Estimated by a model fitted to DFT

Task: estimate the surrogate r²SCAN+rVV10 result for cubic LaTe(100)/orthorhombic V2MoO8(010) (remark: this method failed a lab check: work of separation).
Answer: interfacial work of separation 2.8 J/m2

Q: What does surrogate r²SCAN+rVV10 give for Pm-3m NdZn(110) on C2/m Ni3Sn4(001)?
A: The interfacial work of separation is 2.27 J/m2.

Q: What does surrogate r²SCAN+rVV10 give for hexagonal Zr5Al3C(10-10)/rhombohedral RbSmO2(10-11) (remark: this method failed a lab check: work of separation)?
A: The interfacial work of separation is 0.99 J/m2.

Q: What does surrogate r²SCAN+rVV10 give for hexagonal Nb2AlC(0001)/trigonal PtS2(0001) (remark: this method failed a lab check: work of separation)?
A: The interfacial work of separation is 2.99 J/m2.